Surrogate-model predictions

Task: estimate the estimated HSE06 result for a complex of an In_C substitution and a Li atom at an interstitial site in 3C-SiC.
Answer: binding energy (positive if they attract) (between neutral defects) 1.89 eV